interface of In₀.₂₅Al₀.₅₆₂₅Ga₀.₁₈₇₅As with In₀.₀₆₂₅Ga₀.₉₃₇₅As₀.₈₁₂₅P₀.₁₈₇₅, strained to GaP (001) by ML-HSE06 + SOC (remark: this method failed a lab check) → valence band discontinuity ΔEv (positive if higher in the first layer) -0.1 eV
cubic AlSb(100)/cubic CeO₂(111) stack by ML-r2SCAN+rVV10 with HSE06 band edges → valence band discontinuity ΔEv (positive if higher in the film) 2.6 eV
Y2Ni3Ag5 in Cmc21 by ML-DFT-r2SCAN → ωp 3.1 eV
cubic Al(100)/trigonal SrZn₂As₂(0001) by ML-r2SCAN+rVV10 with HSE06 band edges (remark: this method failed a lab check) → n-type Schottky barrier 0.7 eV
monoclinic UCu₃Ni₃BiS₈ in Cm, #8, (111) surface by an ML model of the study of adsorption in HSE06 (starting from r2SCAN's structures) → ΔE_H* (HSE06) -0.4 eV
amorphous Sc₂Hf₂O₇/4H-SiC stack by ML-r2SCAN with hybrid band edges (remark: a learned potential made the glass; this method failed a lab check) → conduction band discontinuity ΔEc (positive if higher in the insulator) 0.7 eV
amorphous Si–Hf–O (27.3 at.% Si, 6 at.% Hf and 66.7 at.% O) by ML-r2SCAN+rVV10 (remark: a learned potential made the glass) → Young's modulus E 69 GPa
AuAl2 on Ga2AsP(001) by ML-DFT-r2SCAN → specific interface energy γi 0.9 J/m²
amorphous As21Ge29S50 by ML-r2SCAN with HSE06's shift (remark: a learned potential made the glass; this method failed a lab check) → predicted optical band gap (Tauc) 1.6 eV
orthorhombic ordered CdTe₀.₈S₀.₂ in Imm2, #44 by ML-r2SCAN+rVV10 → predicted energy band gap 1.0 eV
monoclinic Ba₂V₂CoB₈O₁₇ in P2₁, #4, T/K = 300 by ML-r2SCAN+U → κ_lat without phonon-isotope scattering 4 W/(m K)
Zr₃Au/β-Ga₂O₃(100) contact by ML-DFT-r2SCAN → specific interface energy γi -3.9 J/m²
SrY3MgCoO8 in Pm by ML-DFT-HSE06 → predicted energy band gap 3.3 eV
Ta₂Co/GaN(0001̄) contact by ML-r2SCAN with HSE06 band edges (remark: this method failed a lab check) → n-type Schottky barrier 0.8 eV
orthorhombic CdBr₂ (cadmium bromide) in Ibam, #72 by ML-HSE06+D3 → predicted energy band gap 3.9 eV
amorphous SiO₂/HfO₂ stack with an oxide layer whose cations are 75% aluminum and 25% cesium by ML-DFT-r2SCAN (remark: a learned potential made the glass; this method failed a lab check; the HfO2 is largely crystalline) → Vth shift -0.53 V